Machine-learning estimates, not calculations

SrSn2As2(0001) grown on hexagonal CdS(0001)A by ML-r²SCAN+rVV10 (remark: this method failed a lab check: work of separation) => work of separation 0.48 J/m²
AlB2(0001) grown on Na3As(10-10) by ML-r²SCAN+rVV10 (remark: this method failed a lab check: work of separation) => work of separation 0.8 J/m²